Estimates from a network trained on simulations for materials that may not exist (not calculations):

According to ML-r2SCAN with HSE06 band edges, LuSi on AlN(10-10) (remark: this method failed a lab check) has an n-type Schottky barrier height of 2.49 eV.
According to ML-r2SCAN with HSE06 band edges, RuSb on AlN(10-10) (remark: this method failed a lab check) has an n-type Schottky barrier height of 2.98 eV.
According to ML-r2SCAN with HSE06 band edges, ZrAs on a GaN (0001) substrate (remark: this method failed a lab check) has an n-type Schottky barrier height of 0.84 eV.
At the ML-r2SCAN with HSE06 band edges level, ScNi2Ga on an AlP (001) substrate (remark: this method failed a lab check) shows an n-type Schottky barrier height of 0.36 eV.
At the ML-r2SCAN with HSE06 band edges level, Re on a Si (100) substrate (remark: this method failed a lab check) shows an n-type Schottky barrier height of 0.52 eV.
According to ML-r2SCAN with HSE06 band edges, Er2Pt on a ZnS (001) substrate (remark: this method failed a lab check; 4f levels left out) has an n-type Schottky barrier height of 0.74 eV.
According to ML-r2SCAN with HSE06 band edges, PtSn4 on a ZnO (0001) substrate (remark: this method failed a lab check) has an n-type Schottky barrier height of -0.13 eV.
According to ML-r2SCAN with HSE06 band edges, LaC2 on InGaAs2(001) (remark: this method failed a lab check) has an n-type Schottky barrier height of -0.38 eV.
According to ML-r2SCAN with HSE06 band edges, IrTe2 on a GaN (000-1) substrate (remark: this method failed a lab check) has an n-type Schottky barrier height of 2.31 eV.
According to ML-r2SCAN with HSE06 band edges, YGa6 on InP(110) (remark: this method failed a lab check) has an n-type Schottky barrier height of 0.16 eV.
According to ML-r2SCAN with HSE06 band edges, Co on an InGaAs2 (001) substrate (remark: this method failed a lab check) has an n-type Schottky barrier height of 0.02 eV.
According to ML-r2SCAN with HSE06 band edges, Fe5Si3 on a Si (110) substrate (remark: this method failed a lab check) has an n-type Schottky barrier height of 0.47 eV.
At the ML-r2SCAN with HSE06 band edges level, LaIr5 on an InGaAs2 (001) substrate (remark: this method failed a lab check) shows an n-type Schottky barrier height of -0.22 eV.
According to ML-r2SCAN with HSE06 band edges, ScB2 on an InAlAs2 (001) substrate (remark: this method failed a lab check) has an n-type Schottky barrier height of 0.44 eV.
According to ML-r2SCAN with HSE06 band edges, Y3Si5 on an α-Ga2O3 (11-20) substrate (remark: this method failed a lab check) has an n-type Schottky barrier height of 0.10 eV.
According to ML-r2SCAN with HSE06 band edges, Pt3Sn on a c-BN (110) substrate (remark: this method failed a lab check) has an n-type Schottky barrier height of 2.79 eV.
According to ML-r2SCAN with HSE06 band edges, Nb3Ga2 on a Si (111) substrate (remark: this method failed a lab check) has an n-type Schottky barrier height of 0.39 eV.
According to ML-r2SCAN with HSE06 band edges, PdCu on a 4H-SiC (0001) substrate (remark: this method failed a lab check) has an n-type Schottky barrier height of 1.57 eV.
At the ML-r2SCAN with HSE06 band edges level, Ga on an AlP (001) substrate (remark: this method failed a lab check) shows an n-type Schottky barrier height of 0.72 eV.
At the ML-r2SCAN with HSE06 band edges level, Lu5Si3 on a Si (111) substrate, with segregated Er (remark: this method failed a lab check; 4f levels left out) shows an n-type Schottky barrier height of 0.21 eV.
According to ML-r2SCAN with HSE06 band edges, LaB6 on a GaP (110) substrate (remark: this method failed a lab check) has an n-type Schottky barrier height of 1.09 eV.
At the ML-r2SCAN with HSE06 band edges level, Hf2Ga on an InAs (110) substrate (remark: this method failed a lab check) shows an n-type Schottky barrier height of -0.51 eV.
At the ML-r2SCAN with HSE06 band edges level, MgCu2 on 3C-SiC(110) (remark: this method failed a lab check) shows an n-type Schottky barrier height of 0.75 eV.
At the ML-r2SCAN with HSE06 band edges level, OsO2 on an AlGaAs2 (001) substrate (remark: this method failed a lab check) shows an n-type Schottky barrier height of 1.21 eV.
At the ML-r2SCAN with HSE06 band edges level, VIr3 on a CdTe (001) substrate (remark: this method failed a lab check) shows an n-type Schottky barrier height of 0.63 eV.
According to ML-r2SCAN with HSE06 band edges, Ta5B6 on Ga2AsP(110) (remark: this method failed a lab check) has an n-type Schottky barrier height of 0.93 eV.
According to ML-r2SCAN with HSE06 band edges, CoGa on a GaN (0001) substrate (remark: this method failed a lab check) has an n-type Schottky barrier height of 0.97 eV.
According to ML-r2SCAN with HSE06 band edges, LaZn on a diamond (110) substrate (remark: this method failed a lab check) has an n-type Schottky barrier height of 4.26 eV.
At the ML-r2SCAN with HSE06 band edges level, TaCr2 on an AlN (000-1) substrate (remark: this method failed a lab check) shows an n-type Schottky barrier height of 1.97 eV.
At the ML-r2SCAN with HSE06 band edges level, CaSi on an AlGaN2 (10-10) substrate (remark: this method failed a lab check) shows an n-type Schottky barrier height of 1.55 eV.
At the ML-r2SCAN with HSE06 band edges level, Ti5Sn3 on a Ga2AsSb (001) substrate (remark: this method failed a lab check) shows an n-type Schottky barrier height of 0.13 eV.
According to ML-r2SCAN with HSE06 band edges, Pd5B2 on a GaN (000-1) substrate (remark: this method failed a lab check) has an n-type Schottky barrier height of 0.78 eV.